Rough figures, taken from calculations and perturbed at random

Formula & Symmetry & System & Functional & Remark & Result \\
\hline
β-Ga2O3 & C2/m & one Be atom in place of a host Ga atom directly beside one C atom in place of a host O atom & approximate HSE06 & Be_Ga–C_O(+5) has rearranged away from the named sites; Be_Ga–C_O(+5) may not be converged & defect-pair binding energy for Be_Ga(+1) + C_O(+4) → Be_Ga–C_O(+5) 5.29 eV \\
Hf0.5Zr0.5O2 in hafnia's polar orthorhombic form, with Hf and Zr in alternate (001) planes & - & one Ga atom in place of a host Hf atom and the F-on-O substitution side by side & approximate HSE06 & - & ε(+1/0) measured down from the conduction band edge 4.56 eV \\